Surrogate-model predictions

| Formula | Symmetry | Case | Theory | Migration barrier [eV] |
|---|---|---|---|---|
| 4H-carborundum | No. 186 | diffusion of Si-site Cu via Si vacancies, q=-2 | ML-r2SCAN meta-GGA | 3.23 |
| corundum aluminium oxide | No. 167 | migration of the Sb interstitial, q=+1 | surrogate r2SCAN meta-GGA | 2.19 |